ML estimates for possibly hypothetical materials (not first-principles results).

* β-AlIn₀.₅Ga₀.₅O₃/β-Al₁.₅In₀.₂₅Ga₀.₂₅O₃ heterostructure, pseudomorphic on β-Al₀.₅In₀.₂₅Ga₁.₂₅O₃(010): an ML model of a dielectric-dependent hybrid with spin–orbit coupling (remark: this method failed a lab check) conduction-band offset (β-Al₁.₅In₀.₂₅Ga₀.₂₅O₃ minus β-AlIn₀.₅Ga₀.₅O₃) 0.9 eV
* YBi₂TaO₇ (Imma): ML-DFT-r2SCAN ΔE_f -2.5 eV/atom
* Sn–ZnO(000-1) interface: ML-r²SCAN with HSE06 band edges (remark: this method failed a lab check) barrier height Φ_Bn 0.1 eV
* WC–SiO₂ interface: ML-DFT-r2SCAN (remark: a learned potential made the glass; this method failed a lab check) effective work function of the metal on the dielectric 4.2 eV
* a-Si₀.₉₄Hf₀.₀₆O₂: ML-r²SCAN with HSE06's shift (remark: a learned potential made the glass; this method failed a lab check) estimated Tauc-plot optical bandgap 7.0 eV
* a-Ca₀.₄₃La₀.₃₈B₀.₁₉O₁.₂₉: ML-r²SCAN+rVV10 (remark: a learned potential made the glass) Young modulus 71 GPa
* CaVC2O3F7 (R3m): ML-DFT-r2SCAN (remark: without LO-TO splitting) highest Γ-point phonon frequency 1714 cm⁻¹
* Ni₂Ti (I4₁/amd): ML-DFT-r2SCAN G 59 GPa
* InAsO4·B2O (P-1), at 300 K: ML-DFT-r2SCAN lattice thermal conductivity κ_l in the absence of isotopic disorder 2.3 W m-1 K-1
* kesterite Cu₂ZnGeTe₄, Ge-site Al (AlGe): ML-DFT-HSE06 (remark: further charges may be stable) (0/-1) defect level above the top of the valence band 0.0 eV
* Cs3Tl2InO6 (C2/m): ML-DFT-HSE06 estimated bandgap energy 2.2 eV
* Ca4HfO6 (R-3c): ML-DFT-r2SCAN average LTC at 300 K excluding isotope scattering, from r2SCAN Boltzmann transport calculations 2.1 W m-1 K-1
* Cd5Sn (Cmmm): ML-DFT-r2SCAN bulk modulus B 49 GPa
* amorphous SiO₂/HfO₂ gate stack with 50% U–50% Zr oxide dipole layer: ML-DFT-r2SCAN (remark: a learned potential made the glass; this method failed a lab check; the HfO2 is largely crystalline) V_t shift -0.17 V
* Sr₈CoFe₆RhO₂₄ (Pm-3m): ML-r²SCAN, quasi-harmonic to first order mean linear thermal expansion coefficient at 300 K from r2SCAN 14 10⁻⁶/K
* Ni₃ZnAs₂ (P6/mmm): ML-DFT-r2SCAN ΔE_f -0.2 eV/atom